## RbLaNb2O7 (space group P4/mmm)
ML-r2SCAN results
hole mass: 3.13 m_e

## Cs2SrCeSe4 (space group Pmmm)
ML-r2SCAN+rVV10 results
hole mass: 1.17 m_e

## LiSrInF6 (space group P312)
ML-r2SCAN results
hole mass: 15.4 m_e

## Sn4(BO3)2(SO4) (space group P21/c)
ML-r2SCAN results
hole mass: 3.6 m_e